In place of calculations or measurements, all entries below give a machine-learned model's estimate of what the named method would yield. Some random noise has been added.

The estimated HSE06 value of the neutral-state binding energy for a single Te atom replacing O with Li substituting for Ti as its nearest neighbour in rutile TiO2 is about 5.2 eV.
The short answer is that the estimated HSE06 total neutral-cluster binding energy for a complex of one vacancy and two Sb on adjoining lattice sites in silicon is about 3.3 eV.
Property: interfacial dopant segregation energy; system: an interstitial Zr atom in the interfacial region of Pd2Si (Fe2P type)/Ge(111) (remark: an idealized interface); estimated r2SCAN value: -2.7 eV.
The estimated r2SCAN+rVV10 result for the work of separation of a layer of Sr(111) on a substrate of W-ended WC(0001) (tungsten carbide structure) with Ti at 8.5 atoms per nm² sandwiched between them (remark: this method has passed no lab check, and failed one on pairs that react) is 1.62 J/m2.
Evaluating the interfacial segregation energy for an extra Hf atom between lattice sites at the interface between Ru (hcp) and SiGe(001) (remark: an idealized interface) with estimated r2SCAN gives -3.88 eV.
Modelling a vacancy on the La sublattice in the first coordination shell of P at a site normally held by O in LaAlO3 (remark: all defects neutral) with estimated HSE06, one finds that the defect-defect binding energy is 3.4 eV.
The table lists the estimated r2SCAN work of separation for a layer of Rh(001) on a substrate of Ga2O3(100) (β-gallia structure) with F at an areal density of 7.1 nm^-2 sandwiched between them (remark: not checked against measurements) as 0.2 J/m².
The binding energy (drop in energy from two distant neutral defects to one neutral pair) for a single F adatom paired with a single Bi atom replacing W at nearest-neighbour distance in monolayer WS2, according to estimated HSE06, is about 1.46 eV.
Method: estimated r2SCAN; property: film-substrate work of separation (including relaxation, with the impurity remaining on the surface where it is more stable); structure: a layer of Y(0001) on a substrate of HfC(001) (rock salt structure) with 2.8e14 O atoms per square centimetre sandwiched between them (remark: not checked against measurements); value: 2.0 J/m².
For reference, the estimated r2SCAN segregation energy per atom (most stable interface position minus a position inside the semiconductor) for the amorphous Hf2La2O7/Si(001) heterointerface hosting one Al atom in place of a host Si atom (remark: an idealized interface; a learned potential made the glass) is about -1.0 eV.
Evaluating the work of separation for Ag(111) bonded to B-ended aluminium diboride-type TiB2(0001) with B at a dose of 1.1e15 cm^-2 in between (remark: this method has passed no lab check, and failed one on pairs that react) with estimated r2SCAN+rVV10 gives 2.15 J/m².
Going by estimated HSE06, the neutral-state binding energy for Mg substituting for Ge immediately neighbouring an interstitial C atom in SiGe, ordered as zinc blende (the real alloy is random) should be 2.8 eV.
For a complex of vanadium on the Si sublattice and the Cu_Si substitutional defect at nearest-neighbour separation in Si (Fd-3m), the estimated HSE06 complex binding energy (sum of the two neutral formation energies minus that of the neutral pair) is about 1.9 eV.
Note that the estimated HSE06 pair binding energy (energy of the isolated neutral defects minus that of the neutral pair) for rutile GeO2 containing N on the O sublattice and a single Cr interstitial as nearest neighbours is about 3.5 eV.
The pair dissociation energy (energy needed to split the neutral pair into isolated neutral defects) for the Cu_i defect directly beside a single Ca atom replacing Ga in wurtzite GaN, according to estimated HSE06, is 3.3 eV.
If you need the relaxed work of separation (impurity left on the energetically preferred surface) for the W(110)-on-Co2Si-type Ni2Si(210) interface carrying a sheet density of 1.3e15 H atoms per cm² (remark: this method has passed no lab check, and failed one on pairs that react), estimated r2SCAN+rVV10 gives about 2.25 J/m².
